{"formula": "junction between In0.75Al0.0625Ga0.1875P and AlAs1−xPx (x = 0.875), pseudomorphic on GaAs(110)", "xc": "ML-HSE06 with spin–orbit coupling", "remark": "this method failed a lab check", "valence band offset ΔE_v (positive if lower in the second layer) [eV]": 0.46}
{"formula": "In0.4375Ga0.5625As/Zn0.6875Cd0.3125S0.25Te0.75 on InP(001)", "xc": "ML-HSE06 with spin–orbit coupling", "remark": "this method failed a lab check", "valence band offset ΔE_v (positive if lower in the second layer) [eV]": 0.09}
{"formula": "junction between InxGa1−xAs (x = 0.4375) and InxAl1−xAs (x = 0.375), pseudomorphic on AlAs0.875P0.125(001)", "xc": "ML-HSE06 with spin–orbit coupling", "remark": "this method failed a lab check", "valence band offset ΔE_v (positive if lower in the second layer) [eV]": 0.35}
{"formula": "junction between GaSb and InxGa1−xSb (x = 0.25), pseudomorphic on InAs0.9375P0.0625(001)", "xc": "ML-HSE06 with spin–orbit coupling", "remark": "this method failed a lab check", "valence band offset ΔE_v (positive if lower in the second layer) [eV]": -0.10}
{"formula": "junction between In0.5Ga0.5As0.875Sb0.125 and InAs, pseudomorphic on GaAs(001)", "xc": "ML-HSE06 with spin–orbit coupling", "remark": "this method failed a lab check", "valence band offset ΔE_v (positive if lower in the second layer) [eV]": 0.06}
{"formula": "junction between In0.375Ga0.625As0.75P0.25 and In0.125Ga0.875As0.4375P0.5625, pseudomorphic on AlAs0.36P0.64(001)", "xc": "ML-HSE06 with spin–orbit coupling", "remark": "this method failed a lab check", "valence band offset ΔE_v (positive if lower in the second layer) [eV]": 0.32}
{"formula": "junction between ZnS1−xTex (x = 0.3125) and Zn0.8125Mg0.1875S0.25Se0.75, pseudomorphic on In0.25Ga0.75As(110)", "xc": "ML-HSE06 with spin–orbit coupling", "remark": "this method failed a lab check", "valence band offset ΔE_v (positive if lower in the second layer) [eV]": 0.61}
{"formula": "ZnS0.25Se0.375Te0.375/In0.6875Al0.3125As on In0.125Al0.875Sb(001)", "xc": "ML-HSE06 with spin–orbit coupling", "remark": "this method failed a lab check", "valence band offset ΔE_v (positive if lower in the second layer) [eV]": -0.20}
{"formula": "junction between HgS1−xTex (x = 0.75) and Cd0.1875Mg0.8125Se0.1875Te0.8125, pseudomorphic on InSb(110)", "xc": "ML-HSE06 with spin–orbit coupling", "remark": "this method failed a lab check", "valence band offset ΔE_v (positive if lower in the second layer) [eV]": 0.84}
{"formula": "junction between Hg0.5625Zn0.4375S0.9375Te0.0625 and AlxGa1−xAs (x = 0.25), pseudomorphic on Al0.9375Ga0.0625As(001)", "xc": "ML-HSE06 with spin–orbit coupling", "remark": "this method failed a lab check", "valence band offset ΔE_v (positive if lower in the second layer) [eV]": -0.61}
{"formula": "Al0.375Ga0.625As/AlAs on Al0.9375Ga0.0625As(001)", "xc": "ML-HSE06 with spin–orbit coupling", "remark": "this method failed a lab check", "valence band offset ΔE_v (positive if lower in the second layer) [eV]": 0.38}
{"formula": "junction between AlAs1−xSbx (x = 0.25) and In0.8125Al0.1875As0.125P0.875, pseudomorphic on InP(001)", "xc": "ML-HSE06 with spin–orbit coupling", "remark": "this method failed a lab check", "valence band offset ΔE_v (positive if lower in the second layer) [eV]": 0.30}
{"formula": "junction between HgxMg1−xS (x = 0.3125) and AlAs1−xPx (x = 0.75), pseudomorphic on GaP0.75Sb0.25(001)", "xc": "ML-HSE06 with spin–orbit coupling", "remark": "this method failed a lab check", "valence band offset ΔE_v (positive if lower in the second layer) [eV]": -0.92}
{"formula": "junction between Zn0.8125Mg0.1875S0.0625Se0.9375 and Al0.4375Ga0.5625As0.8125P0.1875, pseudomorphic on GaAs(001)", "xc": "ML-HSE06 with spin–orbit coupling", "remark": "this method failed a lab check", "valence band offset ΔE_v (positive if lower in the second layer) [eV]": -0.85}
{"formula": "junction between InxAl1−xP (x = 0.5625) and AlxGa1−xAs (x = 0.875), pseudomorphic on Ge(001)", "xc": "ML-HSE06 with spin–orbit coupling", "remark": "this method failed a lab check", "valence band offset ΔE_v (positive if lower in the second layer) [eV]": -0.23}
{"formula": "junction between HgxCd1−xSe (x = 0.5625) and GaSb, pseudomorphic on GaSb(001)", "xc": "ML-HSE06 with spin–orbit coupling", "remark": "this method failed a lab check", "valence band offset ΔE_v (positive if lower in the second layer) [eV]": -0.90}
{"formula": "junction between In0.1875Al0.6875Ga0.125P and CdS1−xSex (x = 0.5625), pseudomorphic on Si(001)", "xc": "ML-HSE06 with spin–orbit coupling", "remark": "this method failed a lab check", "valence band offset ΔE_v (positive if lower in the second layer) [eV]": 0.04}
{"formula": "junction between AlAs1−xSbx (x = 0.9375) and InxAl1−xAs (x = 0.75), pseudomorphic on InAs(001)", "xc": "ML-HSE06 with spin–orbit coupling", "remark": "this method failed a lab check", "valence band offset ΔE_v (positive if lower in the second layer) [eV]": 0.25}
{"formula": "junction between MgS and ZnxCd1−xS (x = 0.625), pseudomorphic on GaAs(001)", "xc": "ML-HSE06 with spin–orbit coupling", "remark": "this method failed a lab check", "valence band offset ΔE_v (positive if lower in the second layer) [eV]": -1.04}
{"formula": "junction between AlAs1−xSbx (x = 0.875) and InxGa1−xAs (x = 0.875), pseudomorphic on InAs(110)", "xc": "ML-HSE06 with spin–orbit coupling", "remark": "this method failed a lab check", "valence band offset ΔE_v (positive if lower in the second layer) [eV]": 0.15}
{"formula": "junction between InxGa1−xP (x = 0.5) and Si1−xGex (x = 0.25), pseudomorphic on GaAs(001)", "xc": "ML-HSE06 with spin–orbit coupling", "remark": "this method failed a lab check", "valence band offset ΔE_v (positive if lower in the second layer) [eV]": -0.45}
{"formula": "Hg0.3125Cd0.6875S0.875Se0.125/Al0.3125Ga0.6875As0.8125Sb0.1875 on InP(001)", "xc": "ML-HSE06 with spin–orbit coupling", "remark": "this method failed a lab check", "valence band offset ΔE_v (positive if lower in the second layer) [eV]": -1.11}
{"formula": "Si0.28125Ge0.71875/Si0.03125Ge0.96875 on Si0.0625Ge0.9375(001)", "xc": "ML-HSE06 with spin–orbit coupling", "remark": "this method failed a lab check", "valence band offset ΔE_v (positive if lower in the second layer) [eV]": -0.17}
{"formula": "junction between Al0.4375Ga0.5625P0.6875Sb0.3125 and ZnSe, pseudomorphic on ZnSe(001)", "xc": "ML-HSE06 with spin–orbit coupling", "remark": "this method failed a lab check", "valence band offset ΔE_v (positive if lower in the second layer) [eV]": 1.00}
{"formula": "junction between InxGa1−xAs (x = 0.8125) and In0.25Ga0.75P0.125Sb0.875, pseudomorphic on GaAs(001)", "xc": "ML-HSE06 with spin–orbit coupling", "remark": "this method failed a lab check", "valence band offset ΔE_v (positive if lower in the second layer) [eV]": -0.80}
{"formula": "junction between InxGa1−xAs (x = 0.375) and Al0.125Ga0.875As0.25P0.75, pseudomorphic on In0.25Ga0.75As(001)", "xc": "ML-HSE06 with spin–orbit coupling", "remark": "this method failed a lab check", "valence band offset ΔE_v (positive if lower in the second layer) [eV]": 0.21}
{"formula": "junction between InxGa1−xAs (x = 0.9375) and In0.6875Ga0.3125P0.3125Sb0.6875, pseudomorphic on In0.875Al0.125As(110)", "xc": "ML-HSE06 with spin–orbit coupling", "remark": "this method failed a lab check", "valence band offset ΔE_v (positive if lower in the second layer) [eV]": -0.56}
{"formula": "Si0.625Ge0.25Sn0.125/Si on Si(001)", "xc": "ML-HSE06 with spin–orbit coupling", "remark": "this method failed a lab check", "valence band offset ΔE_v (positive if lower in the second layer) [eV]": 0.70}
{"formula": "junction between GaAs1−xSbx (x = 0.625) and InxGa1−xAs (x = 0.3125), pseudomorphic on In0.25Al0.75As(001)", "xc": "ML-HSE06 with spin–orbit coupling", "remark": "this method failed a lab check", "valence band offset ΔE_v (positive if lower in the second layer) [eV]": 0.62}
{"formula": "In0.3125Ga0.6875As0.4375P0.5625/Al0.75Ga0.25P on GaP(001)", "xc": "ML-HSE06 with spin–orbit coupling", "remark": "this method failed a lab check", "valence band offset ΔE_v (positive if lower in the second layer) [eV]": 0.94}
{"formula": "junction between InxGa1−xAs (x = 0.125) and AlxGa1−xAs (x = 0.0625), pseudomorphic on GaAs(110)", "xc": "ML-HSE06 with spin–orbit coupling", "remark": "this method failed a lab check", "valence band offset ΔE_v (positive if lower in the second layer) [eV]": 0.11}
{"formula": "junction between Hg0.0625Zn0.3125Mg0.625S and GaAs, pseudomorphic on GaAs(110)", "xc": "ML-HSE06 with spin–orbit coupling", "remark": "this method failed a lab check", "valence band offset ΔE_v (positive if lower in the second layer) [eV]": -2.01}